Output of a DFT surrogate for possibly hypothetical materials (not simulated directly)

[ML-HSE06 + SOC] MgSe0.5S0.5/Sn0.03125Si0.96875 heterojunction grown on Si(001): predicted band gap E_g of Si0.96875Sn0.03125 = 1.05 eV
[ML-HSE06 + SOC] Cd0.5625Zn0.4375Se/Ga0.1875In0.8125As heterojunction grown on In0.25Al0.75As(001): predicted band gap E_g of In0.8125Ga0.1875As = 0.454 eV